Machine-learning estimates, not calculations

* anti-K2NiF4-type Ca4P2O(001)/wurtzite-stannite Cu2ZnSiS4(110) junction: ML-predicted r2SCAN+rVV10 interface separation energy 0.79 J/m²
* Pm-3m ScAl3(110) on P-3m1 Ta2C(01-11): ML-predicted r2SCAN+rVV10 interface separation energy 3.37 J/m²
* cubic YMg(110)/orthorhombic LaYO3(110) junction: ML-predicted r2SCAN+rVV10 (remark: this method failed a lab check: work of separation) interface separation energy 1.6 J/m²
* Fm-3m LaTe(100) on Cmcm MgTi2O5(110): ML-predicted r2SCAN+rVV10 (remark: this method failed a lab check: work of separation) interface separation energy 1 J/m²